At the ML-r2SCAN+rVV10 level, a single holmium impurity atom in elemental antimony in R-3m, #166 shows a heat of solution from its element of -0.91 eV.
According to ML-r2SCAN, amorphous boron silicon oxynitride (B0.63Si0.37O0.723N0.641) (remark: a learned potential made the glass) has a static dielectric constant of 4.73.
According to ML-r2SCAN, the (20-21) surface of LaF3 in P63/mmc (from the bulk band edges) has an ionization potential of 8.78 eV.
At the ML-r2SCAN level, C9H21P in P-1, #2 shows an electronic permittivity by r2SCAN of 2.49.